{"formula": "FeTi₃B₈", "sg": "P6/mmm, no. 191", "xc": "ML-r2SCAN, quasi-harmonic to first order", "mean linear thermal expansion at 300 K by r2SCAN [10⁻⁶/K]": 6.1}
{"formula": "Ir₃CoW₄", "sg": "Pmm2, no. 25", "xc": "ML-r2SCAN, quasi-harmonic to first order", "mean linear thermal expansion at 300 K by r2SCAN [10⁻⁶/K]": 6.2}